Estimates for ideal, clean interfaces

* tetragonal TaO2(110) with an orthorhombic ZrGe2(010) overlayer: estimated r2SCAN+rVV10 ideal work of separation 1.91 J m⁻²
* Pm-3m HoTl(100) on P-6m2 ZrTe(11-20): estimated r2SCAN+rVV10 ideal work of separation 2.09 J m⁻²
* tetragonal ZrH2(101) with a trigonal Ta2C(01-11) overlayer: estimated r2SCAN+rVV10 ideal work of separation 3.03 J m⁻²
* F-43m ZnSe(110) on R-3 CaSnF6(01-12): estimated r2SCAN+rVV10 ideal work of separation 0.48 J m⁻²
* cubic KBr(100) with a monoclinic BiVO4(110) overlayer: estimated r2SCAN+rVV10 ideal work of separation 0.35 J m⁻²
* rhombohedral Ga2O3(10-11) with a hexagonal Nb3S4(10-10) overlayer: estimated r2SCAN+rVV10 (remark: this method failed a lab check: work of separation) ideal work of separation 1.53 J m⁻²
* rhombohedral CaCO3(21-34) with an orthorhombic CaAg(010) overlayer: estimated r2SCAN+rVV10 (remark: this method failed a lab check: work of separation) ideal work of separation 1.08 J m⁻²
* orthorhombic Sr3Sn2O7(100) with a C49 ZrSi2(010) overlayer: estimated r2SCAN+rVV10 (remark: this method failed a lab check: work of separation) ideal work of separation 1.18 J m⁻²
* orthorhombic SiS2(010) with a β-W(100) overlayer: estimated r2SCAN+rVV10 (remark: this method failed a lab check: work of separation) ideal work of separation 1.4 J m⁻²
* tetragonal ScPO4(110) with a C15 MgCu2(100) overlayer: estimated r2SCAN+rVV10 (remark: this method failed a lab check: work of separation) ideal work of separation 0.77 J m⁻²
* P63/mmc AlTi4N3(0001) on Pmn21 Cu2CdSiS4(110): estimated r2SCAN+rVV10 (remark: this method failed a lab check: work of separation) ideal work of separation 2.78 J m⁻²
* Ba(110) deposited on baddeleyite-type ZrO2(001): estimated r2SCAN+rVV10 (remark: this method failed a lab check: a work of adhesion's change between two substrates) ideal work of separation 1.24 J m⁻²
* P-6m2 TaN(10-11) on Pm-3m HfIr3(110): estimated r2SCAN+rVV10 ideal work of separation 5.65 J m⁻²
* tetragonal MgF2(101) with a hexagonal Sm(0001) overlayer: estimated r2SCAN+rVV10 (remark: this method failed a lab check: work of separation) ideal work of separation 0.71 J m⁻²
* rhombohedral Ca2PI(0001) with a fcc Pb(110) overlayer: estimated r2SCAN+rVV10 (remark: this method failed a lab check: work of separation) ideal work of separation 0.22 J m⁻²
* Fm-3m HfN(100) on Pm-3m Sc3InN(100): estimated r2SCAN+rVV10 ideal work of separation 3.74 J m⁻²